Neural-network predictions for real and hypothetical materials (not calculations):

We ran ML-DFT-r2SCAN on AsGa6P5 in #62 and found that its r2SCAN-calculated ε_inf is 10.